| crystal | symmetry | theory | remark | result |
|---|---|---|---|---|
| BCsO4Si (1 0 0) | Pna2_1, orthorhombic | ML-r2SCAN meta-GGA | - | γ_surf 0.65 J/m2 |
| ferroelectric orthorhombic zirconia (100) covered by Cu3VS4 (100) | - | ML-r2SCAN+rVV10 | this method failed a lab check | work of separation (WoS) 0.81 J/m2 |